Machine-learning estimates, not calculations

| Formula | Functional | Remark | Work of separation W_sep [J/m²] |
|---|---|---|---|
| Pt(111) in contact with TiAl-ended Ti3AlN(111) | estimated r2SCAN+rVV10 | this method has passed no lab check, and failed one on pairs that react | 5.8 |
| Sc2O2S(0001) [P6_3/mmc] with a NbTe4(110) [P4/mcc] overlayer | estimated r2SCAN+rVV10 | this method failed a lab check: work of separation | 0.2 |